Estimated by a model fitted to DFT

ML-predicted r2SCAN+rVV10 predicts that Pm3̄m YPd₃ (100) on a F4̄3m GaAs (100) substrate (remark: this method failed a lab check: work of separation) has a work of separation of 2.89 J/m².
ML-predicted r2SCAN+rVV10 gives P6₃/mmc Mg (0001) on a P3̄m1 TiS₂ (0001) substrate (remark: this method failed a lab check: work of separation) a work of separation of 1.21 J/m².
ML-predicted r2SCAN+rVV10 gives P6₃/mmc MoTe₂ (0001) on an I4/mmm Ba₂SnO₄ (001) substrate a work of separation of 0.37 J/m².
ML-predicted r2SCAN+rVV10 gives I4/mmm ZrAl₃ (101) on a R3̄m LiPb (112̄0) substrate a work of separation of 1.49 J/m².
ML-predicted r2SCAN+rVV10 predicts that P63/mmc Ti3AlC2(0001) on Pmn21 WTe2(001) has a work of separation of 2.07 J/m².
ML-predicted r2SCAN+rVV10 gives Cu (001) deposited on Ni₂B (112) (CuAl2 type) (remark: this method has passed no lab check, and failed one on pairs that react) a work of separation of 3.72 J/m².
ML-predicted r2SCAN+rVV10 predicts that Pbca PdS₂ (001) on a Fd3̄m C (100) substrate has a work of separation of 2.5 J/m².
ML-predicted r2SCAN+rVV10 predicts that Ibam Ti₆Ge₅ (010) on a P6₃/mmc Zr (101̄0) substrate has a work of separation of 3.6 J/m².
ML-predicted r2SCAN+rVV10 gives I4/mcm Zr₂Ni (101) on a P6₃/mmc WS₂ (0001) substrate (remark: this method failed a lab check: work of separation) a work of separation of 1.38 J/m².
ML-predicted r2SCAN+rVV10 gives Pm-3m TiIr3(100) on I-43d Y2C3(100) a work of separation of 3.33 J/m².
ML-predicted r2SCAN+rVV10 predicts that Pnma CaTiO₃ (010) on a P6₃mc MgTe (112̄0) substrate has a work of separation of 0.92 J/m².
ML-predicted r2SCAN+rVV10 predicts that Pm3̄n Nb₃Pt (110) on a P6̄2m Pd₂Si (101̄0) substrate has a work of separation of 4.16 J/m².
ML-predicted r2SCAN+rVV10 gives Pnma MgB4(101) on P213 FeSi(100) a work of separation of 3.13 J/m².
ML-predicted r2SCAN+rVV10 gives P4/mmm TiAl (001) on a Pnma PtSi (101) substrate a work of separation of 4.3 J/m².
ML-predicted r2SCAN+rVV10 gives I4/mmm In (001) on an I4/mcm TlInSe₂ (110) substrate (remark: this method failed a lab check: work of separation) a work of separation of 0.68 J/m².
ML-predicted r2SCAN+rVV10 gives Al (001) deposited on B-terminated Mo₂B (001) (CuAl2 type) (remark: this method has passed no lab check, and failed one on pairs that react) a work of separation of 3.36 J/m².
ML-predicted r2SCAN+rVV10 gives P6₃/mcm Nb₅N₆ (0001) on a Fm3̄m Mg₂Si (111) substrate (remark: this method failed a lab check: work of separation) a work of separation of 2.15 J/m².
ML-predicted r2SCAN+rVV10 predicts that Pnma ThSe₂ (100) on an I4̄2m Cu₂CdSnTe₄ (001) substrate has a work of separation of 0.35 J/m².
ML-predicted r2SCAN+rVV10 predicts that Ba(110) on Al2O3(11−20) (corundum structure) (remark: this method failed a lab check: a work of adhesion's change between two substrates) has a work of separation of 1.31 J/m².
ML-predicted r2SCAN+rVV10 gives Pnnm NiSb₂ (101) on a Fm3̄m Na₂Se (110) substrate (remark: this method failed a lab check: work of separation) a work of separation of 0.5 J/m².
ML-predicted r2SCAN+rVV10 predicts that Pa-3 PdAs2(110) on R3m GeTe(11-20) (remark: this method failed a lab check: work of separation) has a work of separation of 1.27 J/m².
ML-predicted r2SCAN+rVV10 gives I4/mcm TiSb₂ (112) on a P4/ncc Sr₃SiO₅ (110) substrate (remark: this method failed a lab check: work of separation) a work of separation of 1.31 J/m².
ML-predicted r2SCAN+rVV10 gives Pm3̄m NdCd (110) on a P6₃/mmc Ti (101̄1) substrate a work of separation of 2.8 J/m².
ML-predicted r2SCAN+rVV10 gives Cmcm ZrTe₅ (010) on a R3̄m RbTmS₂ (0001) substrate (remark: this method failed a lab check: work of separation) a work of separation of 0.35 J/m².
ML-predicted r2SCAN+rVV10 predicts that Pmmn TaNi₃ (010) on a Pnma Ca₂Sn (100) substrate (remark: this method failed a lab check: work of separation) has a work of separation of 2.43 J/m².
ML-predicted r2SCAN+rVV10 predicts that Fm3̄m ScAs (100) on a P4/nmm PbClF (001) substrate (remark: this method failed a lab check: work of separation) has a work of separation of 0.31 J/m².
ML-predicted r2SCAN+rVV10 gives TiN (001) deposited on Ti-terminated CaTiO₃ (010) (orthorhombic perovskite type) (remark: this method failed a lab check: a work of adhesion's change between two substrates) a work of separation of 2.15 J/m².
ML-predicted r2SCAN+rVV10 predicts that Fm3̄m ScSb (100) on a P6/mmm YCo₅ (0001) substrate has a work of separation of 2.58 J/m².
ML-predicted r2SCAN+rVV10 gives I4/mmm Pt₂Si (112) on a P6/mmm TiB₂ (0001) substrate a work of separation of 5.03 J/m².
ML-predicted r2SCAN+rVV10 predicts that Pnma Fe₃C (010) on a Pm3̄m ScPt (110) substrate has a work of separation of 3.35 J/m².
ML-predicted r2SCAN+rVV10 predicts that I4/mmm ZrAl₃ (101) on an I4/mmm Ca₄As₂O (101) substrate (remark: this method failed a lab check: work of separation) has a work of separation of 1.49 J/m².
ML-predicted r2SCAN+rVV10 predicts that Pm3̄m FeNi₃ (100) on a Pm3̄m ZrIr₃ (100) substrate has a work of separation of 5.08 J/m².